Task: estimate the ML-r²SCAN result for Zn3Pt [P-6m2].
Answer: electron-phonon resistivity at 300 K 9.5 micro-ohm cm

Task: estimate the ML-r²SCAN result for Fe3Co4Si [P42/n].
Answer: electron-phonon resistivity at 300 K 6.9 micro-ohm cm

Q: What does ML-r²SCAN give for Zr2Cr3CuSi [I4/mmm]?
A: The electron-phonon resistivity at 300 K is 75 micro-ohm cm.

Task: estimate the ML-r²SCAN result for Y6Ga2N [Fm-3m].
Answer: electron-phonon resistivity at 300 K 103 micro-ohm cm